| Formula | Space group | Case | Method | Remark | Result |
|---|---|---|---|---|---|
| junction between GaAsSb (68.75% Sb) and InGaSb (6.25% In) grown on AlAs0.4375Sb0.5625(001) | - | - | ML-HSE06+SOC | this method failed a lab check | hole barrier from GaAs0.3125Sb0.6875 into In0.0625Ga0.9375Sb -0.30 eV |
| orthorhombic CuO5Ti2 | #63 | T = 300 K | ML-r2SCAN+U | - | isotope-pure lattice thermal conductivity (LTC) 5.7 W/(m K) |
| tetragonal Al4Ti2V(001) surface | #139 | - | ML-r2SCAN meta-GGA | - | r²SCAN adsorption energy of H -0.53 eV |
| junction between In0.25Ga0.75As0.75P0.25 and Al0.25Ga0.75As0.875P0.125 grown on GaAs(110) | - | - | ML-HSE06+SOC | this method failed a lab check | electron barrier from In0.25Ga0.75As0.75P0.25 into Al0.25Ga0.75As0.875P0.125 0.29 eV |
| amorphous Ga0.56Mg0.44OxNy (N/(N+O) = 0.21) | - | - | ML-r2SCAN+rVV10 | a learned potential made the glass | E_form -2.00 eV atom⁻¹ |
| AgMg2AlTe4 | I-42m | neutral Ag vacancy, Ag-rich | ML-r2SCAN+rVV10 | - | formation energy E_f 1.09 eV |
| Sc4Tl2SbAsS6 | Cmc21 | (011) surface | an ML model of the study of adsorption in HSE06 (starting from r2SCAN's structures) | - | adsorption energy E_ads of F at the HSE06 level -0.94 eV |
| junction between β-(In0.125Ga0.875)2O3 and β-(Al0.625Ga0.375)2O3 grown on β-Al0.75In0.25GaO3(001) | - | - | an ML model of a dielectric-dependent hybrid+SOC | this method failed a lab check | hole barrier from β-In0.25Ga1.75O3 into β-Al1.25Ga0.75O3 0.20 eV |
| rhombohedral CrCs2F6Tl | #166 | - | ML-r2SCAN+U | without LO-TO splitting | highest-frequency Γ mode without LO–TO splitting 544 1/cm |
| amorphous Sr0.56Si0.44OxNy (N/(N+O) = 0.12) | - | - | ML-r2SCAN meta-GGA | a learned potential made the glass | E_form -2.94 eV atom⁻¹ |
| crystalline PdAg/amorphous Al2O3 interface, interfacial oxygen 7 nm⁻² | - | - | ML-r2SCAN meta-GGA | a learned potential made the glass | unrelaxed W_sep 1.99 J m-2 |
| PdIn8Sn2 | C2/m | - | ML-r2SCAN meta-GGA | - | plasma energy ħω_p 5.75 eV |